Machine-learning estimates, not calculations

compound	system	theory	diffusion barrier [eV]
SiC	La interstitial [+1], 4H	ML-r2SCAN	2.3